compound; symmetry; case; method; remark; result
Sc3In18N3O7; P4mm; -; ML-HSE06; -; estimated E_gap 0.00 eV
tetragonal ZrH2(101)/tetragonal CuInS2(101); -; -; ML-r2SCAN+rVV10; this method failed a lab check; ideal work of separation 1.39 J m-2
Mg2GeO4; Fd-3m; (110) surface, from the bulk band edges; ML-r2SCAN; -; ionization energy 7.82 eV
ScInTeO6; P-31c; (10-10) surface; ML-r2SCAN; -; surface energy σ 1.38 J m-2
P6/mmm VB2(10-11) on Pna21 LiB3O5(210); -; -; ML-r2SCAN+rVV10 with HSE06 band edges; this method failed a lab check; Schottky barrier to the conduction band 3.30 eV
ML PdSe2 contacted by Ir(111); -; -; ML-r2SCAN+rVV10; -; work per unit area to rigidly separate the interface 2.70 J m-2
niobium metal (Nb); Im-3m; single yttrium impurity atom; ML-r2SCAN; -; enthalpy of solution from the pure element 1.49 eV
Ca(001)/Y2Si2O7(110); -; -; ML-r2SCAN+rVV10; this method failed a lab check; ideal work of separation 0.94 J m-2
stack of two AcOCl monolayers; -; -; ML-r2SCAN+rVV10; this method failed a lab check; W_sep 0.395 J m-2
BaLa2Ni4Ga2; C2/m; -; ML-r2SCAN; -; electron-phonon resistivity at 300 K 75 μΩ cm
β-Al0.25In0.25Ga1.5O3/β-AlInxGa1−xO3 (x = 0.25), (−201) orientation, at the in-plane lattice constant of β-Al0.5Ga1.5O3; -; -; an ML model of a dielectric-dependent hybrid with spin–orbit coupling; this method failed a lab check; valence-band edge of the first layer above that of the second layer 0.18 eV
BeC6O3PH2Cl2; P-1; (01-1) surface, from the bulk band edges; ML-HSE06; -; ionization energy 7.11 eV
Al(111)/NaTaO3(001); -; -; ML-r2SCAN+rVV10; this method failed a lab check; ideal work of separation 1.08 J m-2
β-(InxGa1−x)2O3 (x = 0.125)/β-Al1.25In0.25Ga0.5O3, (001) orientation, at the in-plane lattice constant of β-Al0.75In0.5Ga0.75O3; -; -; an ML model of a dielectric-dependent hybrid with spin–orbit coupling; this method failed a lab check; valence-band edge of the first layer above that of the second layer 0.21 eV
amorphous Ta81Y19 oxide; -; -; ML-r2SCAN; a learned potential made the glass; static relative permittivity 18.6
F-43m ZnTe(110) on Fm-3m Li2O(111); -; -; ML-r2SCAN+rVV10 with HSE06 band edges; -; valence-band edge of the film above that of the substrate -0.02 eV
Sr3Li10Nb2NiO14; P1; -; ML-r2SCAN; without LO-TO splitting; top zone-centre optical mode 771 cm⁻¹
GaSb/In0.25Al0.75As0.1875Sb0.8125, (001) orientation, at the in-plane lattice constant of In0.75Al0.25As; -; -; ML-HSE06 with spin–orbit coupling; this method failed a lab check; valence-band edge of the first layer above that of the second layer 0.39 eV
BaSr2Bi2; P-3m1; (10-12) surface, from the bulk band edges; ML-HSE06; -; ionization energy 3.63 eV
CaZr4P5; R-3m; -; ML-r2SCAN+D4; -; bulk modulus B 111 GPa
CdV2(As2O7)2; R-3m; -; ML-r2SCAN+U; -; effective hole mass 10.1 m0
K3NpAt2Cl6; C2/m; -; ML-r2SCAN+U; -; estimated E_gap 0.58 eV
Mn2Pd5In; Pbam; Mn migration by the interstitial mechanism, path: the easiest; ML-r2SCAN on a learned potential's paths; -; activation energy for migration 0.89 eV
Nb3Te on Cd2SeTe(001); -; -; ML-r2SCAN; -; interface energy 0.41 J m-2